Rough figures, taken from calculations and perturbed at random

{"formula": "monoclinic HfO2", "sg": "P21/c", "case": "Ca on Hf's site next to Nb on Hf's site", "xc": "approximate HSE06", "-1/-2 thermodynamic level (from VBM) [eV]": 4.85}